| Compound | Space group | System | Functional | Remark | Result |
|---|---|---|---|---|---|
| AgAsS | Pnma | (011) surface | ML-r2SCAN+rVV10 | - | work function 5.24 eV |
| ZnIn2O4 | Fd-3m | Pd at the Zn position | ML-r2SCAN with HSE06 band edges | further charges may be stable | transition level above valence band (0/-1) 3.03 eV |
| In0.8125Al0.1875As0.375P0.625/AlAs0.5Sb0.5 on InAs(001) | - | - | ML-HSE06 + SOC | this method failed a lab check | electron barrier from the first layer into the second 0.56 eV |
| a-ZrO2 with a crystalline SiN overlayer | - | - | ML-r2SCAN | a learned potential made the glass; this method failed a lab check | effective work function 3.76 eV |